Estimates from a network trained on simulations for known or invented materials (not simulated directly)

With ML-r2SCAN+rVV10 with HSE06 band edges, we obtain for cubic Na3OCl(100) on tetragonal AgAlS2(101) a VBO (Na3OCl relative to AgAlS2) of -0.4 eV.

With ML-r²SCAN, we obtain for SrAgW2O8 (P-1) an estimated Eg of 0.5 eV.

With ML-r²SCAN, we obtain for a (111)-oriented La5YP6 surface (C2/m, No. 12) a surface energy of 1.0 J/m².

Calculations on Ta2Nb3Ga2P3Ir10 (I4/mmm, No. 139) with ML-r²SCAN yield an estimated Eg of 0.0 eV.

With an ML model of an optimally tuned hybrid with spin-orbit coupling, we obtain for InRe4C14O14I3 (C2/c) an estimated Eg of 3.9 eV.

With ML-r²SCAN, we obtain for V2Bi4O11 (P-1, No. 2) a bulk modulus K of 52 GPa.

With ML-r²SCAN, we obtain for the CuS2–O-terminated diamond(001) interface an interfacial energy γ of -1.0 J/m².

Calculations on the ScPd–AlGaSb2(110) interface with ML-r2SCAN with HSE06 band edges (remark: this method failed a lab check) yield a φBn of 0.3 eV.

With ML-r²SCAN, we obtain for a-SiO2/a-HfO2 (oxide layer: 50% Sc + 50% Ti) (remark: a learned potential made the glass; this method failed a lab check; the HfO2 is largely crystalline) a ΔVth of -0.07 V.

With ML-r²SCAN, we obtain for InZr24Ge15 (Imm2, No. 44) a bulk modulus K of 131 GPa.

With ML-r2SCAN with HSE06's shift, we obtain for glassy Te-Sn-As (40 at.% Sn and 6 at.% As, balance Te) (remark: a learned potential made the glass; this method failed a lab check) an estimated Eg (Tauc) of 0.4 eV.

With ML-DFT-LDA, we obtain for Rh7Ru3Zn6Be (Cmcm, No. 63) a shear modulus of elasticity of 94 GPa.

Calculations on GaSmLa3 (P4/mmm, No. 123) with ML-r²SCAN yield a shear modulus of elasticity of 21 GPa.

Calculations on orthorhombic SiSe2(110) on orthorhombic PtGeSe(100), lattice match 3 with ML-r2SCAN+rVV10 with HSE06 band edges yield a VBO (SiSe2 relative to PtGeSe) of -1.1 eV.

Calculations on amorphous Sb16Ag6Te67S11 with ML-r2SCAN+rVV10 (remark: a learned potential made the glass) yield a material density of 5.8 g/cm3.

Calculations on monolayer MoSi2N4 on Td-WTe2 with ML-r2SCAN+rVV10 with HSE06 band edges (remark: this method failed a lab check) yield a φBn of 0.9 eV.